Compound  Space group  System  Functional  Remark  Result
TiSi7As8S8  P1  (011) surface  ML-DFT-r2SCAN  -  surface energy σ 0.26 J/m^2
Ca solute in hcp Co at 500 K  -  -  ML-DFT-r2SCAN  -  free energy of solute segregation to grain boundaries -1.39 eV
Hf5Te6  C2/m  (10-1) surface  ML-r2SCAN+rVV10  -  surface energy σ 0.55 J/m^2
Rb4H2S  I4_1/amd  substitutional lithium impurity at the hydrogen site  ML-r2SCAN with HSE06 band edges  further charges may be stable  (0/1-) CTL above the VBM 3.43 eV
In0.125Ga0.875As0.1875Sb0.8125/Al0.375Ga0.625As0.0625Sb0.9375 on GaSb(001)  -  -  ML-HSE06 + spin-orbit coupling  this method failed a lab check  valence band offset Ev(first layer) − Ev(second layer) 0.14 eV
Sr2Ca4Ni3Po3O18 (121)  I2_12_12_1  from the bulk band edges  ML-DFT-HSE06  -  ionization energy 6.45 eV
CaYCsCl6  P-31c  -  ML-r2SCAN+U  -  formation enthalpy -2.63 eV atom⁻¹
P42/mnm TaO2(100) on Amm2 BaTiO3(100)  -  -  ML-r2SCAN+rVV10  this method failed a lab check  separation work 1.58 J/m^2
Sn6GeO8  F-43m  -  ML-r2SCAN+rVV10  -  mh* 1.97 mₑ
crystalline Cu3Ni electrode on amorphous zirconia, with 2 interfacial O atoms per nm²  -  -  ML-DFT-r2SCAN  a learned potential made the glass  unrelaxed work of adhesion 1.89 J/m^2
FeMo2TaS6  P2/m  -  ML-r2SCAN+rVV10  -  estimated electronic band gap 0.00 eV
crystalline Hf3TaN4 on amorphous ZrO2  -  -  ML-DFT-r2SCAN  a learned potential made the glass; this method failed a lab check  WF_eff 4.08 eV
gallium antimonide (110)/ZrZn2 interface  -  -  ML-DFT-r2SCAN  -  interface energy 0.49 J/m^2
Ni2Pt (01-11)  P-3m1  -  ML-r2SCAN+rVV10  -  work function 5.10 eV
AlCd2Ga3Ag6O8  R3m  -  ML-DFT-r2SCAN  -  formation enthalpy -1.32 eV atom⁻¹
amorphous Zr55As17S19Se9  -  -  ML-r2SCAN with HSE06's shift  a learned potential made the glass; this method failed a lab check  estimated Tauc bandgap Eg 2.79 eV
amorphous Zr0.9Er0.1O1.95/single-layer tungsten disulfide  -  -  ML-r2SCAN with hybrid band edges  a learned potential made the glass; this method failed a lab check; 4f levels left out  conduction-band offset ΔEc (insulator minus the semiconductor) 1.58 eV
AuSb on amorphous Al2O3  -  -  ML-DFT-r2SCAN  a learned potential made the glass; this method failed a lab check  WF_eff 4.58 eV
film of beryllium silicon nitride (010) on tetragonal yttrium disilicide (103), lattice match 4  -  -  ML-r2SCAN+rVV10  this method failed a lab check  separation work 1.63 J/m^2
Ruddlesden-Popper K3Zn2F7  -  -  ML-DFT-HSE06  -  optical dielectric constant 2.08
SrSnO3/AgTaO3 on LaScO3(001)  -  -  an ML model of a dielectric-dependent hybrid + spin-orbit coupling  this method failed a lab check  valence band offset Ev(first layer) − Ev(second layer) -1.13 eV
MoSeO  P6_3mc  substitutional fluorine impurity at the selenium site  ML-r2SCAN+rVV10 with HSE06 band edges  further charges may be stable  (0/1-) CTL above the VBM 1.36 eV
Sr4Nb2O9  P1  -  ML-DFT-r2SCAN  without LO-TO splitting  highest optical phonon frequency at Γ 811 cm⁻¹
ScTaFeCo  P4mm  -  ML-DFT-r2SCAN  -  plasma frequency ωp 3.82 eV